Machine-learning estimates for real and hypothetical materials

Calculations on TaHSe2 (No. 160) with ML-r2SCAN+rVV10 yield a bulk elastic modulus of 53 GPa.

Calculations on ordered K0.5Rb0.5ErS2(101) (No. 1) (from the bulk band edges) with ML-r2SCAN+rVV10 (remark: 4f levels left out) yield an ionisation energy of 4.68 eV.

Calculations on V(BF4)2 (No. 12) with ML-r2SCAN and HSE06 yield a static εr of 3.62.

Calculations on the (11-20) surface of InP (P63mc) (from the bulk band edges) with ML-HSE06 hybrid DFT yield an ionisation energy of 5.54 eV.

With ML-HSE06 + spin-orbit coupling, we obtain for In0.9375Ga0.0625As0.25P0.75/Al0.625Ga0.375As0.25Sb0.75 on GaP0.25Sb0.75(110) (remark: this method failed a lab check) a conduction band lineup (second layer measured from the first layer) of 0.85 eV.

Calculations on amorphous Co75Mo13Fe12 with ML-r2SCAN meta-GGA (remark: a learned potential made the glass) yield a mass density (ρ) of 9.03 g/cm3.

With ML-r2SCAN on a learned potential's paths, we obtain for platinum diffusing interstitially in intermetallic YPt3Al5 (No. 62) (path: the easiest) an activation barrier for hopping of 1.20 eV.

Calculations on the magnesium beryllium carbide MgBeC (No. 129) with ML-DD-r2SCANH yield a predicted Eg of 2.24 eV.

Calculations on Sr4BiV6MoO22 (No. 1) with ML-r2SCAN meta-GGA yield a bulk elastic modulus of 77 GPa.

Calculations on the Li(110)/Hf-terminated HfB2(0001) (aluminium diboride type) interface with ML-r2SCAN+rVV10 (remark: this method failed a lab check) yield a work of separation W_sep of 2.15 J/m².

Calculations on monolayer PtSe2 on VSe2 with ML-r2SCAN+rVV10 yield an unrelaxed work of adhesion of 0.30 J/m².

With ML-r2SCAN meta-GGA, we obtain for the (111) surface plane of RbBO2 (rubidium metaborate) (No. 227) an ionisation energy of 3.66 eV.

With ML-HSE06 hybrid DFT, we obtain for YTiSi2O7 (No. 5) a shear modulus G of 68 GPa.

Calculations on intermetallic GdGaRu2(310) (No. 225) with ML-r2SCAN meta-GGA yield an electron work function of 3.34 eV.

With ML-r2SCAN with HSE06 band edges, we obtain for copper at an interstitial site in cubic diamond (carbon) (remark: further charges may be stable) an acceptor level (−/0) above Ev of 4.41 eV.

With ML-r2SCAN meta-GGA, we obtain for the (011) surface of ScTa3VCo3C8 (Fddd) a ΔE_CH3* (r2SCAN) of -0.08 eV.